Machine-learning estimates, not calculations

I4/mmm TiAl3(001) on Pm-3m TiRu(110)
functional: ML-estimated r²SCAN+rVV10
work of separation: 4.08 J m⁻²

F-43m GaAs(100) on Fm-3m MgSe(100)
functional: ML-estimated r²SCAN+rVV10
work of separation: 0.84 J m⁻²

Pmn21 Cu2CdSiS4(010) on R-3 YI3(0001)
functional: ML-estimated r²SCAN+rVV10
work of separation: 0.23 J m⁻²

cubic SrTl(111)/tetragonal BiOI(001) junction
functional: ML-estimated r²SCAN+rVV10
remark: this method failed a lab check: work of separation
work of separation: 0.73 J m⁻²

bcc Li(110)/β-Ta$_{2}$N(10$\bar{1}$0) junction
functional: ML-estimated r²SCAN+rVV10
work of separation: 2.47 J m⁻²

hexagonal Be(0001)/hexagonal Ti$_{2}$GaC(10$\bar{1}$0) junction
functional: ML-estimated r²SCAN+rVV10
work of separation: 2.08 J m⁻²

δ-Ni$_{2}$Si(101)/orthorhombic PtGe(001) junction
functional: ML-estimated r²SCAN+rVV10
work of separation: 2.84 J m⁻²

orthorhombic CaTi$_{2}$O$_{4}$(010)/fcc Pb(110) junction
functional: ML-estimated r²SCAN+rVV10
work of separation: 1.23 J m⁻²

tetragonal Nb$_{3}$B$_{2}$(100)/monoclinic Gd$_{3}$BiO$_{3}$(001) junction
functional: ML-estimated r²SCAN+rVV10
remark: this method failed a lab check: work of separation
work of separation: 2.18 J m⁻²

cubic ScB$_{12}$(111)/fluorite-type PrH$_{2}$(111) junction
functional: ML-estimated r²SCAN+rVV10
work of separation: 3.11 J m⁻²

orthorhombic NdGaO$_{3}$(110)/tetragonal CuGaS$_{2}$(103) junction
functional: ML-estimated r²SCAN+rVV10
work of separation: 1.07 J m⁻²

Pm-3m TbHg(100) on R-3m Y2C(0001)
functional: ML-estimated r²SCAN+rVV10
work of separation: 2.13 J m⁻²

cubic Mo$_{3}$Si(111)/cubic YZn(111) junction
functional: ML-estimated r²SCAN+rVV10
work of separation: 3.21 J m⁻²

Pm-3m YMg(111) on P-3m1 SrMg2Sb2(0001)
functional: ML-estimated r²SCAN+rVV10
remark: this method failed a lab check: work of separation
work of separation: 1.61 J m⁻²

cubic LaMg(100)/orthorhombic SrZrO$_{3}$(010) junction
functional: ML-estimated r²SCAN+rVV10
remark: this method failed a lab check: work of separation
work of separation: 2.25 J m⁻²

orthorhombic YGe(001)/tetragonal TiSb$_{2}$(101) junction
functional: ML-estimated r²SCAN+rVV10
work of separation: 1.5 J m⁻²